ML-r²SCAN predicts that Dy7LaSe4O8 (space group P-31m) has an electron effective mass m* of 0.80 m₀.
ML-GGA-PBEsol gives the (20-21) surface of Pb7WO16 (space group P-3m1) a vacuum work function of 6.06 eV.